Estimated by a model fitted to DFT

Q: What does ML-r2SCAN+rVV10 give for a film of orthorhombic FeB(001) on hexagonal SrAg5(10-10)?
A: The work of separation is 2.07 J/m².

Task: estimate the ML-r2SCAN+rVV10 result for a film of monoclinic PbTi3O7(001) on rhombohedral NaYS2(0001).
Answer: work of separation 0.9 J/m²